# Output of a DFT surrogate for real and hypothetical materials (not simulated directly)

At the ML-r2SCAN level, YZr2ScIn5Rh3 (Immm) shows a ΔH_f of -0.7 eV per atom.
At the ML-r2SCAN+rVV10 level, Se8H8Br2N2OSTe (P-1) shows an electron effective mass m* of 1.1 m0.